According to ML-r2SCAN+rVV10, glassy Ga<sub>0.41</sub>Ge<sub>0.26</sub>Te<sub>0.33</sub> (remark: a learned potential made the glass) has a Young's modulus of 53 GPa.